These calculated values have been blurred a little, so none is exact.

The approximate r²SCAN+rVV10 data give the work of separation per unit area for TiO2(101) [P42/mnm] covered by ilmenite-type CaSnO3(0001) as 0.7 J m⁻².
Note that the approximate r²SCAN+rVV10 work of separation per unit area for P-3m1 ZrS2(0001) on Pnma CaSc2O4(001) is 0.61 J m⁻².
For tetragonal Ti5Te4(110) covered by orthorhombic V6Si5(010), the work of separation per unit area at the approximate r²SCAN+rVV10 level of theory is 1.29 J m⁻².
Turning to R-3m SrCN2(11-20) on I-42d ZnCN2(110), the approximate r²SCAN+rVV10 work of separation per unit area amounts to 1.35 J m⁻².
In approximate r²SCAN+rVV10, the separation energy per unit area associated with 2L-BiSbTe3 (remark: this method failed a lab check: work of separation) is about 0.39 J m⁻².
With the approximate r²SCAN+rVV10 functional, the work of separation per unit area for 4H SiC(11-20) covered by cubic Bi4Si3O12(100) works out to 1.29 J m⁻².
As for orthorhombic Ta3N5(001) covered by rock-salt NdS(100) (remark: this method failed a lab check: work of separation), the work of separation per unit area with approximate r²SCAN+rVV10 comes out at about 1.80 J m⁻².
Checked the approximate r²SCAN+rVV10 work of separation per unit area for P63cm YInO3(11-20) on Pnma SrGd2O4(100) and got about 2.3 J m⁻².
What does approximate r²SCAN+rVV10 give for the work of separation per unit area of cubic ZnGa2O4(100) covered by tetragonal PbTiO3(210)? about 2.3 J m⁻².
